Estimates, from a fitted model

For each compound: ML-estimated band gap [electron volts]; ML-estimated formation energy [eV/atom]; ML-estimated coefficient of linear thermal expansion [10⁻⁶/K]
LiCl₀.₉₈O₀.₀₂ = 9.0 -2.1 44.6
S₂SnSr₂Te₂ = 1.3 -1.4 15.9
La₃FeO₆ (space group Cmc2₁) = 3.1 -3.3 9.2
Cd₀.₅₁Mg₀.₄₉Te = 2.4 -0.76 4.6
AgAl₀.₉₃Ga₀.₀₇Te₂ = 2.1 -0.43 7.3
K₆PS₅Br = 3.3 -1.4 33.4
InAs₀.₉₄Sb₀.₀₆ (space group F4̄3m) = 0.35 -0.28 4.9
LaDyMn₂O₆ = 1.1 -3.0 10.7
Sc₇BF₁₂ (space group R3̄) = 1.5 -3.5 16.0
Tl₄Cd₃Cl₁₀ = 4.0 -1.2 25.5
Al₀.₀₅Cd₀.₉₆Sb₀.₀₄Te₀.₉₅ = 1.5 -0.48 5.9
Pt₀.₈₅Pd₀.₁₅S = 1.0 -0.43 5.7
TlPS4 = 2.5 -0.33 20.2
K₂Te₀.₉Os₀.₁WO₆ = 2.6 -1.9 18.1
Rb₂Hg(SeO₃)₂ = 3.7 -1.3 29.6
NaSb₃As₂S₁₀ = 1.9 -0.34 19.8
Cu₀.₉₇Ag₀.₀₃InP₂Se₆ = 1.5 -0.31 14.2
Al₀.₈₈Y₀.₁₂N = 4.9 -1.6 5.0
Li₇TbPt₃O₁₁ = 2.2 -1.8 16.4
Ag₂HgSnTe₄ = 0.33 -0.15 7.0
BaAl₂S₄ (barium thioaluminate) = 5.0 -1.8 12.0
Cd₀.₇Hg₀.₃S = 1.8 -0.61 3.2
Sr₂N₂O₇ (space group Imma) = 4.3 -1.6 25.8
C₄H₁₉Cs₁₉Hg₇Ag₄Se₁₉ = 2.2 -0.57 26.8